Q: What does ML-r²SCAN+rVV10 give for amorphous Si62Y30Ba8 oxide (remark: a learned potential made the glass)?
A: The average coordination number of the cations is 5.05.

Q: What does ML-r²SCAN+rVV10 give for amorphous Si64Hf32B4 oxide (remark: a learned potential made the glass)?
A: The average coordination number of the cations is 4.49.

Q: What does ML-r²SCAN+rVV10 give for amorphous In44Zn25W17Ga14 oxide (remark: a learned potential made the glass)?
A: The average coordination number of the cations is 5.12.

Task: estimate the ML-r²SCAN+rVV10 result for Al-Y-Si-O glass (cation ratio Al:Y:Si = 50:34:16) (remark: a learned potential made the glass).
Answer: average coordination number of the cations 5.07

Task: estimate the ML-r²SCAN+rVV10 result for La-Li-Ti-O glass (cation ratio La:Li:Ti = 65:22:13) (remark: a learned potential made the glass).
Answer: average coordination number of the cations 5.99

Task: estimate the ML-r²SCAN+rVV10 result for amorphous O66Al34 oxide (remark: a learned potential made the glass).
Answer: average coordination number of the cations 4.31

Q: What does ML-r²SCAN+rVV10 give for melt-quenched amorphous Ta15.1Hf8.3Ti7.4O69.2 (remark: a learned potential made the glass)?
A: The average coordination number of the cations is 5.85.

Q: What does ML-r²SCAN+rVV10 give for melt-quenched amorphous Ga17.4Hf11.2Si7.6O63.8 (remark: a learned potential made the glass)?
A: The average coordination number of the cations is 4.94.

Q: What does ML-r²SCAN+rVV10 give for melt-quenched amorphous Si28B4.8Te1.4O65.9 (remark: a learned potential made the glass)?
A: The average coordination number of the cations is 3.83.

Task: estimate the ML-r²SCAN+rVV10 result for melt-quenched amorphous Si–B–La–O–N (20.6 at.% Si, 11.6 at.% B, 5.2 at.% La, 55.1 at.% O and 7.5 at.% N) (remark: a learned potential made the glass).
Answer: average coordination number of the cations 4.07

Task: estimate the ML-r²SCAN+rVV10 result for melt-quenched amorphous Zr15Ti9.5Si5.1Al4.4O65.9 (remark: a learned potential made the glass).
Answer: average coordination number of the cations 5.62

Q: What does ML-r²SCAN+rVV10 give for melt-quenched amorphous Si15.7Al8.9B8.2Nb2.9O64.3 (remark: a learned potential made the glass)?
A: The average coordination number of the cations is 3.90.

Q: What does ML-r²SCAN+rVV10 give for amorphous Se51Zn42Mg7 oxide (remark: a learned potential made the glass)?
A: The average coordination number of the cations is 4.26.

Q: What does ML-r²SCAN+rVV10 give for amorphous Al63Nb37 oxide (remark: a learned potential made the glass)?
A: The average coordination number of the cations is 5.04.

Q: What does ML-r²SCAN+rVV10 give for melt-quenched amorphous Ta17.2Hf8.7Ti2.4Nb1.8O69.8 (remark: a learned potential made the glass)?
A: The average coordination number of the cations is 5.87.

Task: estimate the ML-r²SCAN+rVV10 result for amorphous Ba52Al22Te16Ti10 oxide (remark: a learned potential made the glass).
Answer: average coordination number of the cations 5.57

Q: What does ML-r²SCAN+rVV10 give for amorphous Au56B44 oxide (remark: a learned potential made the glass)?
A: The average coordination number of the cations is 4.23.

Task: estimate the ML-r²SCAN+rVV10 result for amorphous Pb46Bi39Zn15 oxide (remark: a learned potential made the glass).
Answer: average coordination number of the cations 4.27

Task: estimate the ML-r²SCAN+rVV10 result for melt-quenched amorphous B20.7Al7Ga7Mg6.6O58.7 (remark: a learned potential made the glass).
Answer: average coordination number of the cations 3.88

Q: What does ML-r²SCAN+rVV10 give for melt-quenched amorphous Ti27Sc7.6O65.4 (remark: a learned potential made the glass)?
A: The average coordination number of the cations is 5.81.

Task: estimate the ML-r²SCAN+rVV10 result for melt-quenched amorphous Sn21.5Si7.5In5.1O65.8 (remark: a learned potential made the glass).
Answer: average coordination number of the cations 5.40

Task: estimate the ML-r²SCAN+rVV10 result for melt-quenched amorphous Al–Y–O–N (36.1 at.% Al, 7.4 at.% Y, 39 at.% O and 17.5 at.% N) (remark: a learned potential made the glass).
Answer: average coordination number of the cations 4.57

Task: estimate the ML-r²SCAN+rVV10 result for amorphous Hf75Ta16Si9 oxide (remark: a learned potential made the glass).
Answer: average coordination number of the cations 6.10

Q: What does ML-r²SCAN+rVV10 give for melt-quenched amorphous Nb23Si5.3Ti1.2O70.5 (remark: a learned potential made the glass)?
A: The average coordination number of the cations is 5.19.